Calculated results with some random noise added

crystal, system, theory, "complex binding energy (E_F = E_v + E_g/2, positive if bound) [eV]"
monoclinic hafnium(IV) oxide, C_O–Y_Hf pair, approximate DFT-HSE06, 0.83